# Predictions of a model fitted to DFT (not calculations)

MgS(100) (Fm-3m) covered by Sc₄C₃(100) (I-43d) | ML-r2SCAN+rVV10 with HSE06 band edges | conduction band offset of Sc₄C₃ with respect to MgS -0.06 eV
SnWO₄(010) (Pnna) covered by Cu₂SiS₃(010) (Cc) | ML-r2SCAN+rVV10 with HSE06 band edges | conduction band offset of Cu₂SiS₃ with respect to SnWO₄ 0.99 eV
La₂O₃(01-11) (P-3m1) covered by KHoS₂(0001) (R-3m) | ML-r2SCAN+rVV10 with HSE06 band edges (remark: 4f levels left out) | conduction band offset of KHoS₂ with respect to La₂O₃ 0.60 eV
FeSi(110) (P2₁3) covered by NaAlF₄(010) (Cmcm) | ML-r2SCAN+rVV10 with HSE06 band edges | conduction band offset of NaAlF₄ with respect to FeSi 3.39 eV
CaGeN₂(110) (I-42d) covered by ZnAl₂S₄(111) (Fd-3m) | ML-r2SCAN+rVV10 with HSE06 band edges | conduction band offset of ZnAl₂S₄ with respect to CaGeN₂ -0.86 eV
Bi₂O₂Se(101) (I4/mmm) covered by La₄Ti₃O₁₂(0001) (R-3) | ML-r2SCAN+rVV10 with HSE06 band edges | conduction band offset of La₄Ti₃O₁₂ with respect to Bi₂O₂Se 1.71 eV
Pnma TlF3(101) on F-43m CdS(110) | ML-r2SCAN+rVV10 with HSE06 band edges | conduction band offset of TlF₃ with respect to CdS -1.81 eV
LiRhO₂(10-14) (R-3m) covered by RuP₂(101) (Pnnm), coincidence cell 2 | ML-r2SCAN+rVV10 with HSE06 band edges | conduction band offset of RuP₂ with respect to LiRhO₂ -1.45 eV
CaMg₂Sb₂(0001) (P-3m1) covered by SrTa₂O₆(101) (Pnma) | ML-r2SCAN+rVV10 with HSE06 band edges | conduction band offset of SrTa₂O₆ with respect to CaMg₂Sb₂ -0.65 eV
SrBi₂O₄(100) (C2/m) covered by 4H SiC(0001)A | ML-r2SCAN+rVV10 with HSE06 band edges | conduction band offset of SiC with respect to SrBi₂O₄ 1.41 eV
InPO₄(010) (Cmcm) covered by WSe₂(0001) (P6₃/mmc) | ML-r2SCAN+rVV10 with HSE06 band edges | conduction band offset of WSe₂ with respect to InPO₄ 0.78 eV
F-43m InSb(110) on Fm-3m HfO2(110), fit 2 | ML-r2SCAN+rVV10 with HSE06 band edges | conduction band offset of InSb with respect to HfO₂ -2.11 eV